Estimated by a model fitted to DFT

We ran ML-predicted r2SCAN+rVV10 on SnSe (010) [Cmcm] on BaCu2Se2 (100) [Pnma] and found that its W_sep is 0.69 J/m2.
We ran ML-predicted r2SCAN+rVV10 on CoGe2 (111) [Cmce] on Pt2Si (100) [I4/mmm] and found that its W_sep is 2.38 J/m2.
When F-43m InSb(100) on Amm2 BaTiO3(100) is calculated with ML-predicted r2SCAN+rVV10, the W_sep is 0.72 J/m2.
We ran ML-predicted r2SCAN+rVV10 on HfO2 (100) [P4_2/nmc] on CaSb2O6 (10-12) [P-31m] and found that its W_sep is 1.99 J/m2.
When Tm (10-10) [P6_3/mmc] on MoSe2 (0001) [P6_3/mmc] is calculated with ML-predicted r2SCAN+rVV10 (remark: this method failed a lab check: work of separation), the W_sep is 1.58 J/m2.
We ran ML-predicted r2SCAN+rVV10 on ZrPtGe (100) [Pnma] on Pt3Ge2 (001) [Pnma] and found that its W_sep is 3.38 J/m2.
When Ag (100) [Fm-3m] on CoSi2 (111) [Fm-3m] is calculated with ML-predicted r2SCAN+rVV10, the W_sep is 2.19 J/m2.
We ran ML-predicted r2SCAN+rVV10 on Ti2O (0001) [P-3m1] on ThTe (110) [Pm-3m] and found that its W_sep is 2.57 J/m2.
When YB2 (10-11) [P6/mmm] on Rb2O (111) [Fm-3m] is calculated with ML-predicted r2SCAN+rVV10 (remark: this method failed a lab check: work of separation), the W_sep is 0.46 J/m2.
We ran ML-predicted r2SCAN+rVV10 on Al2TiO5 (010) [Cmcm] on Sr4As2O (001) [I4/mmm] and found that its W_sep is 0.63 J/m2.
When Ni3Sn4 (001) [C2/m] on Sr2TiO4 (001) [I4/mmm] is calculated with ML-predicted r2SCAN+rVV10 (remark: this method failed a lab check: work of separation), the W_sep is 0.83 J/m2.
We ran ML-predicted r2SCAN+rVV10 on Li2Te (111) [Fm-3m] on NaH (100) [Fm-3m] and found that its W_sep is 0.34 J/m2.
We ran ML-predicted r2SCAN+rVV10 on Cs2SnCl6 (111) [Fm-3m] on Bi2Se3 (0001) [R-3m] and found that its W_sep is 0.21 J/m2.
When P-4m2 InGaSb2(100) [zincblende (110)] on I4/mmm Pr2O2Te(103) is calculated with ML-predicted r2SCAN+rVV10, the W_sep is 0.59 J/m2.
When Pm-3m TmAu(100) on I4/mcm W2B(001) is calculated with ML-predicted r2SCAN+rVV10, the W_sep is 3.83 J/m2.
We ran ML-predicted r2SCAN+rVV10 on Ni (001) on anti-CdI2-type Ta2C (01−12) (remark: this method has passed no lab check, and failed one on pairs that react) and found that its W_sep is 4.39 J/m2.
When MoTe2 (001) [P2_1/m] on W2C (101) [Pbcn] is calculated with ML-predicted r2SCAN+rVV10, the W_sep is 1.96 J/m2.
We ran ML-predicted r2SCAN+rVV10 on Cu2ZnSnS4 (001) [I-4] on TbN (100) [Fm-3m] and found that its W_sep is 1.48 J/m2.
When Al (111) [Fm-3m] on Pt2Si3 (0001) [P6_3/mmc] is calculated with ML-predicted r2SCAN+rVV10, the W_sep is 2.6 J/m2.
We ran ML-predicted r2SCAN+rVV10 on P-3m1 Ta2C(0001) on P63/mcm Zr5Al3C(10-10) and found that its W_sep is 4.35 J/m2.
We ran ML-predicted r2SCAN+rVV10 on Ba (110) on Si-terminated W5Si3-type Mo5Si3 (110) (remark: this method has passed no lab check, and failed one on pairs that react) and found that its W_sep is 1.9 J/m2.
When P21/m HfS3(001) on I-42d SiO2(100) is calculated with ML-predicted r2SCAN+rVV10, the W_sep is 0.69 J/m2.
When V2AlC (0001) [P6_3/mmc] on AgLaOS (001) [P4/nmm] is calculated with ML-predicted r2SCAN+rVV10 (remark: this method failed a lab check: work of separation), the W_sep is 2.12 J/m2.
We ran ML-predicted r2SCAN+rVV10 on Cu2SnTe3 (101) [Imm2] on GaS (0001) [P6_3/mmc] (remark: this method failed a lab check: work of separation) and found that its W_sep is 0.25 J/m2.
We ran ML-predicted r2SCAN+rVV10 on Ta2Ni (110) [I4/mcm] on YZn (100) [Pm-3m] and found that its W_sep is 3.88 J/m2.
When TiAl (101) on Ti-terminated 312 MAX-type Ti3SiC2 (0001) is calculated with ML-predicted r2SCAN+rVV10 (remark: this method has passed no lab check, and failed one on pairs that react), the W_sep is 3.94 J/m2.
We ran ML-predicted r2SCAN+rVV10 on Ta2Se (001) [P4/nmm] on FeP2 (101) [Pnnm] (remark: this method failed a lab check: work of separation) and found that its W_sep is 0.58 J/m2.
We ran ML-predicted r2SCAN+rVV10 on Pt (111) [Fm-3m] on Cs2TeCl6 (110) [Fm-3m] (remark: this method failed a lab check: work of separation) and found that its W_sep is 0.55 J/m2.
When NiS (02-21) [R3m] on PdTe2 (0001) [P-3m1] is calculated with ML-predicted r2SCAN+rVV10, the W_sep is 0.87 J/m2.
We ran ML-predicted r2SCAN+rVV10 on Pt (111) [Fm-3m] on NbSi2 (10-10) [P6_222] and found that its W_sep is 4.9 J/m2.
We ran ML-predicted r2SCAN+rVV10 on ZrSiS (001) [P4/nmm] on V5Si3 (110) [I4/mcm] and found that its W_sep is 1.88 J/m2.
We ran ML-predicted r2SCAN+rVV10 on Zn (0001) on C (111) (diamond type) (remark: this method failed its lab check) and found that its W_sep is 0.67 J/m2.